Pt₀.₃₇Rh₀.₆₃ exhibits an ML-estimated elastic constant C12 of 149 gigapascals.

RbRhF4 has an ML-estimated elastic constant C12 of 35.9 gigapascals at room temperature.